Rough figures, taken from calculations and perturbed at random

## monoclinic HfO2 in P21/c, C on O's site next to Nb on Hf's site
approximate HSE results
transition level ε(2-/3-) measured down from the CBM: 0.13 eV